# Properties predicted by machine learning for known or invented materials

Sr2PaF11 in Ibam by ML-DFT (r2SCAN) → formation energy -3.56 eV per atom
Rh3Se8 on a β-Ga2O3(100) substrate by ML-r2SCAN with HSE06 band edges (remark: this method failed a lab check) → electron barrier 1.42 eV
Ga1 Ni1 Pd2 Si2 in Pmc21, (100) surface by ML-DFT (r2SCAN) → surface energy 1.39 J/m²
Be1 Ge3 Se1 Zr2 in P4/nmm by ML-r2SCAN+rVV10 → bulk modulus 116 GPa
Cd1 Ce2 Pt2 in P4/mbm by ML-DFT (r2SCAN) → shear modulus 30.2 GPa
tantalum-tin-sulfur glass (46 at.% Ta, 42 at.% Sn and 12 at.% S) by ML-DFT (r2SCAN) (remark: a learned potential made the glass) → static dielectric constant 21.5
C2 La1 Ti1 in I41/amd by ML-DFT (PBEsol) → bulk modulus 142 GPa
CaZrSe3 (calcium zirconium selenide) in Pnma by ML-r2SCAN, without spin-orbit coupling, over all directions → mean electron effective mass 0.72 electron masses
C10H7Br2NO3S in P-1 by ML-r2SCAN+rVV10 → bulk modulus 12.9 GPa
samarium aluminate perovskite, (121) surface by ML-r2SCAN+rVV10 (remark: 4f levels left out) → ionization potential 6.72 eV
Bi1 Te3 Th2 in P-4m2, (210) surface by ML-r2SCAN+rVV10 → surface energy 0.75 J/m²
Co1 Li1 Sb1 Sc1 in F-43m, temperature: 300 by ML-DFT (r2SCAN) → mean lattice thermal conductivity with one isotope of each element at 300 K by the Boltzmann equation in r2SCAN 11.1 W/(m K)
titanium aluminide (101)/4H-structured silicon carbide (11−20) interface by ML-r2SCAN+rVV10 with HSE06 band edges → electron barrier 1.31 eV
Ni(001) on PbF2(111) (fluorite structure) by ML-r2SCAN+rVV10 with HSE06 band edges → electron barrier 2.37 eV
GaP0.875As0.125/In0.1875Al0.625Ga0.1875As, (001) orientation, at the in-plane lattice constant of GaAs by ML-HSE06 + SOC (remark: this method failed a lab check) → hole barrier from the first layer into the second 0.04 eV
film of NbRh3(111) (Pm-3m) on Bi2GeTe4(0001) (R-3m), coincidence cell 2 by ML-r2SCAN+rVV10 (remark: this method failed a lab check) → work of separation 1.87 J/m²
Pm-3m LaMg(111) on P-3m1 La2O2Se(0001) by ML-r2SCAN+rVV10 with HSE06 band edges (remark: this method failed a lab check) → electron barrier 0.52 eV
O1 Se1 Zr1 in P213, (110) surface by ML-DFT (r2SCAN) → ionization potential 6.37 eV
Pm-3m MgPd(110) on Pm-3m Sr3BiN(110) by ML-r2SCAN+rVV10 with HSE06 band edges (remark: this method failed a lab check) → electron barrier 0.65 eV
Y11CuW12O48 in C2/m by ML-r2SCAN+U, with HSE06's ε∞ → static dielectric constant 19.9
amorphous Ge0.8Si0.2O2 on 4H-SiC by ML-r2SCAN with hybrid band edges (remark: a learned potential made the glass; this method failed a lab check) → electron barrier 0.52 eV
Sn (tin) in I41/amd, isolated Sb impurity by ML-DFT (r2SCAN) → heat of solution from its element 0.15 eV
Co3Sb3Ge in R-3m by ML-OFR2 → formation energy -0.09 eV per atom
Au1 Bi4 Ca2 Zn1 in I-4m2, neutral Bi-site vacancy, Bi-rich by ML-r2SCAN+rVV10 → formation energy 0.39 eV
Cu2 Hf1 La3 Rb5 S12 Zr1 in P2 by ML-r2SCAN+rVV10 → hole mass 2.14 m_e
P63mc BeO(11-20) on Fm-3m KBr(110) by ML-r2SCAN+rVV10 (remark: this method failed a lab check) → work of separation 0.31 J/m²
amorphous Ge35Si22Se43 by ML-DFT (r2SCAN) (remark: a learned potential made the glass) → static dielectric constant 13.6
C10H22N4S2 in P21/c, Pt on C's site by ML-DD-RSH-CAM (remark: further charges may be stable) → transition level above valence band (0/-1) 4.52 eV
C16Br12Cl5O12F15 in P-1 by ML-r2SCAN+rVV10 → hole mass 9.8 m_e
film of calcium carbonate (0001) (R-3c) on gold(111) (Fm-3m) by ML-r2SCAN+rVV10 (remark: this method failed a lab check) → work of separation 0.63 J/m²
Ag1 Al4 Cu1 Ga1 S10 Tl1 in C2, H interstitial, in the growth that favours it most by ML-r2SCAN with HSE06 band edges (remark: further charges may be stable) → formation energy with Fermi level in mid gap 0.92 eV
BaTi0.5Zr0.5O3/SrTi0.75Zr0.25O3, (001) orientation, at the in-plane lattice constant of NdGaO3 by an ML model of a dielectric-dependent hybrid + SOC (remark: this method failed a lab check) → electron barrier from the first layer into the second -0.43 eV